Machine-learning estimates for materials that may not exist (not simulated directly):

a-ZrO$_{2}$ with a largely disordered W$_{3}$Ga overlayer by ML-DFT (r2SCAN) (remark: a learned potential made the glass) => rigid work of separation 2.4 J/m²
a-ZrO$_{2}$ with a GaV overlayer by ML-DFT (r2SCAN) (remark: a learned potential made the glass) => rigid work of separation 1.1 J/m²
a-HfSiO$_{4}$ with a BeSn overlayer by ML-DFT (r2SCAN) (remark: a learned potential made the glass) => rigid work of separation 1.0 J/m²
a-ZrO$_{2}$ with a crystalline Zr$_{3}$TaC$_{4}$ overlayer, with 4.5 interfacial O atoms per nm² by ML-DFT (r2SCAN) (remark: a learned potential made the glass) => rigid work of separation 3.8 J/m²
Au3Sr on amorphous ZrO2 with 7 O/nm² between them by ML-DFT (r2SCAN) (remark: a learned potential made the glass) => rigid work of separation 3.0 J/m²
a-ZrO$_{2}$ with a crystalline Bi overlayer by ML-DFT (r2SCAN) (remark: a learned potential made the glass) => rigid work of separation 0.2 J/m²
a-Al$_{2}$O$_{3}$ with a Co$_{3}$Al overlayer by ML-DFT (r2SCAN) (remark: a learned potential made the glass) => rigid work of separation 1.7 J/m²
largely disordered TiAg on amorphous HfO2 with 7 O/nm² between them by ML-DFT (r2SCAN) (remark: a learned potential made the glass) => rigid work of separation 3.8 J/m²
IrNb on amorphous HfO2 by ML-DFT (r2SCAN) (remark: a learned potential made the glass) => rigid work of separation 3.3 J/m²
a-HfO$_{2}$ with a crystalline Zr$_{3}$ZnN$_{4}$ overlayer by ML-DFT (r2SCAN) (remark: a learned potential made the glass) => rigid work of separation 2.2 J/m²
a-Al$_{2}$O$_{3}$ with an Au$_{3}$W overlayer by ML-DFT (r2SCAN) (remark: a learned potential made the glass) => rigid work of separation 0.7 J/m²
crystalline La on amorphous Al2O3 by ML-DFT (r2SCAN) (remark: a learned potential made the glass) => rigid work of separation 3.5 J/m²
a-HfO$_{2}$ with an AlTc overlayer, with 4.5 interfacial O atoms per nm² by ML-DFT (r2SCAN) (remark: a learned potential made the glass) => rigid work of separation 3.2 J/m²
crystalline TiTa on amorphous HfO2 by ML-DFT (r2SCAN) (remark: a learned potential made the glass) => rigid work of separation 3.9 J/m²
Hf3Y on amorphous SiO2 by ML-DFT (r2SCAN) (remark: a learned potential made the glass) => rigid work of separation 3.2 J/m²
a-ZrO$_{2}$ with a crystalline HfWN$_{2}$ overlayer by ML-DFT (r2SCAN) (remark: a learned potential made the glass) => rigid work of separation 1.5 J/m²
a-HfSiO$_{4}$ with a crystalline TaYN$_{2}$ overlayer by ML-DFT (r2SCAN) (remark: a learned potential made the glass) => rigid work of separation 1.5 J/m²
largely disordered NiZr on amorphous HfO2 by ML-DFT (r2SCAN) (remark: a learned potential made the glass) => rigid work of separation 3.8 J/m²
a-HfSiO$_{4}$ with a Pd$_{3}$La overlayer by ML-DFT (r2SCAN) (remark: a learned potential made the glass) => rigid work of separation 1.6 J/m²
a-Al$_{2}$O$_{3}$ with a crystalline W$_{3}$TiC$_{4}$ overlayer, with 4.5 interfacial O atoms per nm² by ML-DFT (r2SCAN) (remark: a learned potential made the glass) => rigid work of separation 2.2 J/m²
a-HfO$_{2}$ with a Fe$_{3}$Al overlayer by ML-DFT (r2SCAN) (remark: a learned potential made the glass) => rigid work of separation 2.3 J/m²
largely disordered LaSr on amorphous Al2O3 by ML-DFT (r2SCAN) (remark: a learned potential made the glass) => rigid work of separation 3.4 J/m²
Ba3Ag on amorphous ZrO2 by ML-DFT (r2SCAN) (remark: a learned potential made the glass) => rigid work of separation 2.8 J/m²
a-HfO$_{2}$ with a Ta$_{3}$Zn overlayer by ML-DFT (r2SCAN) (remark: a learned potential made the glass) => rigid work of separation 2.4 J/m²